- Mg3BeS4 (space group I-42m), Be migration by the vacancy mechanism, charge: 2, path: the easiest: ML-r2SCAN on a learned potential's paths migration energy ΔE_m 1.32 eV
- Cs2LiIn5Sb2AsP3 (space group Ibam, no. 72): ML-r2SCAN+rVV10 electron band mass 0.159 m0
- NaBiTe2 (space group P6_3/mmc, no. 194), (10-13)-oriented surface: ML-r2SCAN+rVV10 IP 4.90 eV
- La4Pd3Zn (space group Pmm2, no. 25), neutral vacancy on the Pd sublattice (V_Pd), μ_Pd at the Pd-rich limit: ML-r²SCAN defect formation enthalpy ΔH_f 1.98 eV
- CsSb4F13 (space group I-4, no. 82): ML-r²SCAN effective mass of holes 8.6 m0
- Ra3Ge (space group Pnma, no. 62), (001)-oriented surface: ML-r²SCAN workfunction 2.17 eV
- CaSnO3/YInO3 heterojunction, strained to AgSbO3 (001): an ML model of a dielectric-dependent hybrid + SOC (remark: this method failed a lab check) barrier height for holes going from the first layer to the second layer -1.02 eV
- In0.5Ga0.5As/InAs0.0625P0.9375 heterojunction, strained to Zn0.125Cd0.875Se (001): ML-HSE06 + SOC (remark: this method failed a lab check) barrier height for electrons going from the first layer to the second layer 0.31 eV
- amorphous SiO2/Zr3W interface: ML-r²SCAN (remark: a learned potential made the glass) unrelaxed interfacial separation energy per unit area 3.02 J m⁻²
- Rh5PdIn6 (space group Cmmm): ML-r²SCAN enthalpy of formation -0.52 eV per atom
- Mg2Te5Se5 (space group Pm): ML-r²SCAN shear modulus G 10.2 GPa
- Si7C6 (space group P222_1, no. 17), (100)-oriented surface, from the bulk band edges: ML-HSE06 IP 5.69 eV
- BiSbS3 (space group Pnma), (001) surface, from the bulk band edges: ML-HSE06 IP 6.13 eV
- rutile-type CoF2(101)/hexagonal MoTe2(0001) junction: ML-r2SCAN+rVV10 with HSE06 band edges barrier height for holes going from the film to the substrate -2.17 eV
- K2Pt3HfS6 (space group R-3m, no. 166), (0001)-oriented surface, from the bulk band edges: ML-HSE06 IP 3.67 eV
- IrGa–Ge(111) interface: ML-r²SCAN interface energy per unit area 0.51 J m⁻²
- a-Sn-Ta-In-O (cation ratio Sn:Ta:In = 60:29:11): ML-r²SCAN (remark: a learned potential made the glass) static relative permittivity 15.8
- ThSiS4 (space group I41/acd), (112) surface: ML-r2SCAN+rVV10 IP 6.35 eV
- TaAl3–GaAs(110) interface: ML-r²SCAN interface energy per unit area 1.23 J m⁻²
- NaDy2IrO6 (space group P21/c), at 300 K: ML-r²SCAN phonon thermal conductivity of the isotopically pure crystal 3.11 W/mK
- GaAs0.25Sb0.75/AlAs0.8125P0.1875 heterojunction, strained to In0.432Ga0.568As (110): ML-HSE06 + SOC (remark: this method failed a lab check) barrier height for holes going from the first layer to the second layer 1.26 eV
- C16H12FIO2S (space group P-1, no. 2): ML-r2SCAN+rVV10 electron band mass 6.7 m0
- cubic CdTe(110) with a monoclinic Ir4Si5(001) overlayer: ML-r2SCAN+rVV10 with HSE06 band edges (remark: this method failed a lab check) Φ_Bn 0.30 eV
- KGdCoO3 (space group Cmcm): ML-r2SCAN+U and HSE06 electronic part of the relative permittivity (ε_el) 3.43
- Y4Sc2Al3Si3 (space group C2/c, no. 15): ML-r²SCAN ω_p 2.04 eV
- I4/mmm ZrAl3(001) on Pm-3m ScF3(110), fit 3: ML-r2SCAN+rVV10 (remark: this method failed a lab check) ideal work of separation 0.84 J m⁻²
- cubic Li2S(111)/cubic BeS(110) junction: ML-r2SCAN+rVV10 with HSE06 band edges barrier height for holes going from the film to the substrate 1.49 eV
- V3Sb–diamond(001) interface: ML-r²SCAN interface energy per unit area 3.72 J m⁻²
- CaCo2P2 (space group P-3m1): ML-r²SCAN shear modulus G 71 GPa
- UZrC2 (space group R-3m, no. 166): ML-r2SCAN+rVV10 predicted E_gap 0.00 eV
- Mg3Mn4Be2CuSn3 (space group Imm2, no. 44), neutral vacancy on the Mn sublattice (V_Mn), μ_Mn at the Mn-rich limit: ML-r²SCAN defect formation enthalpy ΔH_f 0.46 eV
- ZrRu2Si2 (space group I4/mmm): ML-r²SCAN ω_p 5.06 eV